Calculated results with some random noise added

HfSiO4 (I41/amd), C migration by the interstitial mechanism, zircon-type, charge +4; approximate r2SCAN; migration barrier height along [0 0 1]: 1.89 eV
Ge (germanium) (Fd3̄m), Mo diffusing interstitially, diamond-cubic, charge state +1, unpaired electrons: 1; approximate HSE06 (remark: The search reached its limit of time before it had tried every likely hop, so a lower path is likelier than usual; The program warned of excitonic_instability at the lowest form or on the highest hop, so an electronic state may not be the lowest; If the spin changes on the way, to 3 unpaired electrons, the barrier in r2SCAN could be as low as 0.68 eV; If the spin changes on the way, to 5 unpaired electrons, the barrier in r2SCAN in the smaller cell could be as low as 0.83 eV); migration barrier for 3D diffusion: 0.83 eV
Al₂O₃ (alumina) (R3̄c), Ta diffusing interstitially, corundum, charge state +2, unpaired electrons: 1; approximate r2SCAN; migration barrier height along [0 0 1]: 2.91 eV
CaF2 (Fm-3m), O migration by the vacancy mechanism, fluorite-type, on F's site, paired with a vacancy of F, charge 0; approximate r2SCAN; migration barrier for 3D diffusion: 1.4 eV
ZnO (zinc oxide) (P6₃mc), vanadium diffusing interstitially, wurtzite, charge state +2, unpaired electrons: 3; approximate HSE06 (remark: In r2SCAN a form with the displaced host atom further from the guest, or the host further rearranged, lies up to 0.2 eV below the lowest compact form; At the lowest form or the saddle a carrier is only weakly bound, and spreads over much of the supercell); E_m in the (0 0 1) plane: 1.41 eV
CdTe (F-43m), In migration by the interstitial mechanism, zinc-blende, charge +3; approximate HSE06 (remark: In r2SCAN a form with the displaced host atom further from the guest, or the host further rearranged, lies up to 0.6 eV below the lowest compact form); migration barrier for 3D diffusion: 1.15 eV
LaAlO₃ (lanthanum aluminate) (R3̄c), Zr diffusing interstitially, rhombohedral, charge state +4; approximate r2SCAN (remark: In r2SCAN a form with the displaced host atom further from the guest, or the host further rearranged, lies up to 0.5 eV below the lowest compact form); migration barrier for 3D diffusion: 3.15 eV
In₂O₃ (indium oxide) (Ia3̄), vacancy-mediated Sn diffusion on the In sublattice, bixbyite, charge state -2; approximate HSE06; migration barrier for 3D diffusion: 2.81 eV
ZrSiO₄ (zirconium silicate) (I4₁/amd), Ru diffusing interstitially, zircon-type, charge state +2; approximate HSE06 (remark: At the highest saddle the closed shell isn't the lowest electronic state; If the spin changes on the way, to 2 unpaired electrons, the barrier in r2SCAN could be as low as 1.82 eV; If the spin changes on the way, to 2 unpaired electrons, the barrier in HSE06 could be as low as 1.93 eV); migration barrier height along [0 0 1]: 1.56 eV
ZrO₂ (zirconia) (P2₁/c), Ti diffusing interstitially, monoclinic, charge state +2; approximate r2SCAN (remark: If the spin changes on the way, to 2 unpaired electrons, the barrier in HSE06 could be as low as 2.35 eV); migration barrier height along [1 0 1]: 2.38 eV
MoS2 (P63/mmc), Ge migration by the interstitial mechanism, bulk 2H, charge +2; approximate HSE06 (remark: r2SCAN's barrier changed by -0.16 eV from the smaller supercell to the larger, so it may not be converged in the cell's size); E_m in the (0 0 1) plane: 0.8 eV
BN (boron nitride) (P6₃/mmc), Al diffusing interstitially, hexagonal, charge state +3; approximate r2SCAN; E_m in the (0 0 1) plane: 0.78 eV